Machine-learning estimates, not calculations

We ran surrogate r²SCAN+rVV10 on the cubic Nb3Te(100)/rhombohedral BaTiF6(10-10) interface (remark: this method failed a lab check: work of separation) and found that its work of separation W_sep is 0.8 J m-2. We ran surrogate r²SCAN+rVV10 on Pm-3m PrMg(110) on P4/mmm TiAl(101) and found that its work of separation W_sep is 2.2 J m-2. When the hexagonal WN(10-10)/cubic ZnSe(100) interface is calculated with surrogate r²SCAN+rVV10 (remark: this method failed a lab check: work of separation), the work of separation W_sep is 0.6 J m-2. When the orthorhombic WP2(010)/hexagonal TiSe(10-10) interface is calculated with surrogate r²SCAN+rVV10, the work of separation W_sep is 0.9 J m-2.